Estimates, from a fitted model

ML-estimated refractive index:
K$_5$Sc$_3$F$_{14}$ 1.41
SrH$_2$CIO$_3$ 1.77
V$_3$N$_5$ (Cmcm, #63) 3.50
Sc3Si3Y3Ni2O17 1.91
Ba$_3$Al$_2$Ge$_3$O$_{12}$ 1.74
BaN$_2$(SiO$_4$)$_2$ (C2/c, #15) 1.64
Cd(NLi$_3$)$_2$Cl$_2$ 1.99
CaCoSiO$_4$ 1.75
LiLa(SiO$_3$)$_2$ 1.71
LiCr(TeO$_3$)$_2$ 2.06
AgHg$_2$I$_5$ 2.40
K$_4$BaZnS$_2$O$_{10}$ 1.60
Al0.04Ga0.96P 3.07
Cs$_{0.8}$Rb$_{0.2}$TiGaO$_4$ 1.75
CrH2HgO2F3 1.73
BaMnIrO6 2.48
Hf$_{0.93}$In$_{0.07}$O$_{1.925}$ 2.15
Ca$_{1.03}$Mn$_{0.84}$Mg$_{0.115}$Fe$_{0.015}$C$_{1.96}$Ge$_{0.04}$O$_6$ 1.69
AgBSe$_2$ 2.73
Cd$_{0.8}$Ba$_{0.2}$F$_2$ 1.55
Cs3Sb0.3Bi1.7Cl9 1.89
KMn$_2$FeCl$_2$O$_3$ 1.81
Be$_4$InFeO$_7$ 1.93
KSi$_2$NO$_6$ 1.54
FeSe$_{0.92}$S$_{0.08}$O$_3$F (P2$_1$/c, #14) 1.96
In$_{3}$NdBa$_{9}$SbAs$_{9}$ 3.38
Bi3Ga5S12 2.79
KNaO 1.67
OSe 2.07
NaMgBr$_3$(H$_2$O)$_2$ 1.64
(NH$_4$)$_2$MnCl$_4$ 1.64
GaPSe$_4$ 2.58